Approximate values from a learned model for possibly hypothetical materials (not first-principles results)

With ML-r2SCAN with HSE06's shift, we obtain for a-Ge–Te–Se (21 at.% Ge, 16 at.% Te and 63 at.% Se) (remark: a learned potential made the glass; this method failed a lab check) an estimated E$_g$ (Tauc) of 1.39 eV.
Calculations on amorphous Si52Sr38La10 oxynitride with 40% N with ML-r2SCAN with HSE06's shift (remark: a learned potential made the glass; this method failed a lab check) yield an estimated E$_g$ (Tauc) of 4.26 eV.
Calculations on a-B-Al-O-N (cation ratio B:Al = 56:44, N/(N+O) = 0.37) with ML-r2SCAN with HSE06's shift (remark: a learned potential made the glass; this method failed a lab check) yield an estimated E$_g$ (Tauc) of 5.15 eV.
Calculations on a-BCaO$_x$ (B:Ca = 61:39) with ML-r2SCAN with HSE06's shift (remark: a learned potential made the glass; this method failed a lab check) yield an estimated E$_g$ (Tauc) of 6.71 eV.